Crystal, Symmetry, Case, Method, Remark, Result
ordered Zr0.5Ti0.5N(112) surface, "P4/mmm, #123", -, ML-r2SCAN meta-GGA, -, specific surface energy 1.7 J m-2
"Pna21 ZnSiN2(010) on P63/mmc BN(0001), fit 2", -, -, ML-r²SCAN+rVV10, this method failed a lab check, work of interfacial separation 0.3 J m-2
barium strontium titanium oxide BaSr3Ti4O12, "P4/mmm, #123", "barium diffusion via vacancies, ion charge: 2, path: the easiest", ML-HSE06 on a learned potential's paths, -, barrier height for migration 4.7 eV
cubic C(110) deposited on wurtz-stannite AgCd2GaS4(010), -, -, ML-r²SCAN+rVV10 with HSE06 band edges, -, band offset VBM(C) − VBM(AgCd2GaS4) -0.1 eV